Machine-learning estimates, not calculations

compound & space group & system & theory & result \\
\hline
boron nitride & F$\bar{4}$3m & sodium-vacancy pair (Na$_\text{B}$–V$_\text{N}$) & surrogate hybrid DFT (HSE06) & binding energy E$_{b}$ for Na$_\text{B}$ (q = -1) + V$_\text{N}$ (q = +1) ⇌ (Na$_\text{B}$–V$_\text{N}$) (q = 0) (positive if bound) 4.62 eV \\
monoclinic ZrO2 & P21/c & Mn on Zr's site next to Sc on Zr's site & ML-hybrid DFT (HSE06) & binding energy E$_{b}$ for Mn$_\text{Zr}$ (q = +1) + Sc$_\text{Zr}$ (q = 0) ⇌ (Mn$_\text{Zr}$–Sc$_\text{Zr}$) (q = +1) (positive if bound) 0.51 eV \\
ordered Hf$_{0.5}$Zr$_{0.5}$O$_{2}$ & Pc & tungsten-carbon pair (W$_\text{Hf}$–C$_\text{i}$), ordered alloy structure & estimated hybrid DFT (HSE06) & binding energy E$_{b}$ for W$_\text{Hf}$ (q = -2) + C$_\text{i}$ (q = -2) ⇌ (W$_\text{Hf}$–C$_\text{i}$) (q = -4) (positive if bound) 0.75 eV \\
monoclinic hafnia & - & copper-lithium pair (Cu$_\text{Hf}$–Li$_\text{i}$) & ML-predicted hybrid DFT (HSE06) & binding energy E$_{b}$ for neutral pair from neutral constituents (positive if bound) 5.7 eV \\
wurtzite GaN & P63mc & Ba on Ga's site next to Te on N's site & surrogate hybrid DFT (HSE06) & binding energy E$_{b}$ for neutral pair from neutral constituents (positive if bound) 3.06 eV \\
zinc-blende ZnSe & F-43m & Cl on Se's site next to Re on Zn's site & ML-hybrid DFT (HSE06) & binding energy E$_{b}$ for E$_{F}$ at the VBM (positive if bound) -0.66 eV \\
β-gallium(III) oxide & C2/m & lithium-nitrogen pair (Li$_\text{Ga}$–N$_\text{i}$) & estimated hybrid DFT (HSE06) & binding energy E$_{b}$ for Li$_\text{Ga}$ (q = -2) + N$_\text{i}$ (q = +1) ⇌ (Li$_\text{Ga}$–N$_\text{i}$) (q = -1) (positive if bound) 1.79 eV \\
carbon & Fd$\bar{3}$m & chlorine-tin pair (Cl$_\text{C}$–Sn$_\text{C}$) & estimated hybrid DFT (HSE06) & binding energy E$_{b}$ for Cl$_\text{C}$ (q = +3) + Sn$_\text{C}$ (q = 0) ⇌ (Cl$_\text{C}$–Sn$_\text{C}$) (q = +3) (positive if bound) 0.03 eV \\